At the ML-r²SCAN level, glassy La22.6Si8.6Hf4.9Ba1.5O62.4 (remark: a learned potential made the glass) shows a static dielectric constant of 19.

According to ML-r²SCAN, Tl2TeO4 in C2 has an electronic permittivity of 4.7.

At the ML-r2SCAN+U level, the (100) surface of Zn2SiO4 in Fd-3m (from the bulk band edges) shows an ionization potential of 7.7 eV.

According to ML-r2SCAN with HSE06 band edges, Rb vacancy in RbScO2 in Pna21 (in the growth that favours it most) (remark: further charges may be stable) has a formation energy with Fermi level in mid gap of 0.4 eV.

At the ML model of a learned potential level, amorphous As92La8 oxide shows a density of 3.8 g/cm³.

According to ML-r²SCAN, TiP on top of CdZnTe2(001) has an interface energy of 1.0 J/m².

At the ML-r2SCAN+rVV10 with HSE06 band edges level, S on Mn's site in SrCaMnS3 in Pnma (in the growth that favours it most) (remark: further charges may be stable) shows a formation energy with Fermi level in mid gap of 1.7 eV.

At the ML-r²SCAN level, Ba3GaSn3 in Cmmm shows a bulk modulus of 32 GPa.

At the ML-r2SCAN+rVV10 level, P63/mmc MoTe2(0001) on C2/m Al2O3(100) (remark: this method failed a lab check) shows a work of separation of 0.3 J/m².

At the ML-HSE level, AgPuH2Cl8 in P-1 shows a predicted band gap of 1.3 eV.

At the ML-r²SCAN level, La3Pd2Si9 in Imm2 shows a formation energy of -0.6 eV/atom.

At the ML-r2SCAN+rVV10 with HSE06 band edges level, In(101) on BaO-ended BaSnO3(001) (cubic perovskite structure) shows an electron barrier of -0.5 eV.

According to ML-r²SCAN, PdRuRh2 in Pmmm has a plasma frequency of 7.0 eV.

At the ML-r²SCAN level, TiSb2 on AlSb(110) shows an interface energy of 1.0 J/m².

At the ML-r2SCAN+rVV10 with HSE06 band edges level, the tetragonal BiOF(001)/trigonal SrMg2Bi2(0001) interface shows a valence offset (film less substrate) of -4.5 eV.

According to ML-HSE, a (110) slab of SnCaF6 in Fm-3m (from the bulk band edges) has an ionization potential of 11.7 eV.